A fitted model's guesses for possibly hypothetical materials:

hexagonal CdSe (0001)A/trigonal MgO2H2 (0001) junction by ML-r2SCAN+rVV10 with HSE06 band edges -> valence offset (film less substrate) 1.35 eV
BiLa14Mg (113) in #123 by ML-r²SCAN -> work function 3.04 eV
HfN3 in #11, neutral nitrogen vacancy defect (Vac_N), nitrogen chemical potential at its upper limit by ML-HSE06+D3 -> formation energy -0.14 eV
CaAgIn in P-62m by ML-r²SCAN -> formation energy -0.43 eV per atom
Ba6Rh (010) in #62 by ML-RPBE -> adsorption energy of CO by RPBE -1.17 eV
Al2Gd2Ge3 in #58 by ML-r²SCAN -> predicted band gap 0.00 eV
cubic CoSi2 (110)/cubic NaBr (110) interface, coincidence cell 2 by ML-r2SCAN+rVV10 with HSE06 band edges (remark: this method failed a lab check) -> electron barrier 2.34 eV
B3GeO7Tl in #33 by ML-r²SCAN -> electron effective mass 1.34 electron masses
HfN2Sr in #166, substitutional tellurium on the nitrogen site (Te_N) by ML-r2SCAN with HSE06 band edges (remark: further charges may be stable) -> transition level above valence band (+1/0) 1.27 eV
β-Al0.75In0.25GaO3/β-Al0.75In0.5Ga0.75O3 on β-Al0.5Ga1.5O3(010) by an ML model of a dielectric-dependent hybrid with spin–orbit coupling (remark: this method failed a lab check) -> electron barrier from the first layer into the second -0.61 eV
cubic Ir (111)/cubic Sc4C3 (110) interface, coincidence cell 2 by ML-r2SCAN+rVV10 with HSE06 band edges (remark: this method failed a lab check) -> electron barrier 1.04 eV
Te57In43 glass by ML-r2SCAN+rVV10 (remark: a learned potential made the glass) -> formation energy -0.32 eV/atom
Cmcm MgTi2O5(110) on P-3m1 BaMg2P2(10-11) by ML-r2SCAN+rVV10 (remark: this method failed a lab check) -> work of separation 0.83 J/m²
CoTa on amorphous HfSiO4 by ML-r²SCAN (remark: a learned potential made the glass) -> unrelaxed work of separation 1.94 J/m²
Au6Pd2Pt4Sb6Ti in #8 by ML-r²SCAN -> plasma frequency 3.48 eV
B3Hf2Mn16Si2Zr6 in #46 by ML-r²SCAN -> formation energy -0.32 eV per atom
MgWO4·H2O (111) in #15, from the bulk band edges by ML-r²SCAN -> ionization energy 8.09 eV
CrF6Tl in #148, Cr and Tl on each other's sites, charge: 0 by ML-r²SCAN -> energy to exchange two nearby atoms 1.80 eV
CCrMn2Si (150) in #63 by ML-r²SCAN -> work function 4.39 eV
P63/mmc Ta2GaC(0001) on Fm-3m Al(100) by ML-r2SCAN+rVV10 (remark: this method failed a lab check) -> work of separation 4.23 J/m²
CrTcNb4 homobilayer by ML-r2SCAN+rVV10 (remark: this method failed a lab check) -> work of separation 0.407 J/m²
At2Ba7Cl12 in #166 by ML-HSE06 -> predicted band gap 4.98 eV
TaPd2Te3 homobilayer by ML-r2SCAN+rVV10 (remark: this method failed a lab check) -> work of separation 0.367 J/m²
Ga2LaRu in #63 by ML-r2SCAN+rVV10 -> plasma frequency 3.74 eV
Zr4Rh3Ag in I4/mmm by ML-r²SCAN -> plasma frequency 4.43 eV
As4Hg3Y2 in #63 by ML-r2SCAN+rVV10 -> formation energy -0.62 eV per atom
La3Np3S22W4 in #15 by ML-r2SCAN+rVV10 -> hole mass 8.0 m_e
P-421m BaTe3(100) on R-3m CuCrO2(1-102) by ML-r2SCAN+rVV10 with HSE06 band edges -> valence offset (film less substrate) 0.32 eV
PbSnO3/CaZrO3 heterojunction grown on Ba0.5Pb0.5ZrO3(001) by an ML model of a dielectric-dependent hybrid with spin–orbit coupling (remark: this method failed a lab check) -> hole barrier from the first layer into the second 0.84 eV
β-Ga2O3/β-Al0.25In0.5Ga1.25O3 heterojunction grown on β-AlGaO3(001) by an ML model of a dielectric-dependent hybrid with spin–orbit coupling (remark: this method failed a lab check) -> electron barrier from the first layer into the second -0.30 eV
GeHfO24Sn3Ti7 in #82 by ML-r²SCAN -> mean lattice thermal conductivity with one isotope of each element at 300 K by the Boltzmann equation in r2SCAN 3.4 W/(m K)
NbSe3Tl in #31 by ML-r²SCAN -> electronic permittivity by r2SCAN 13.4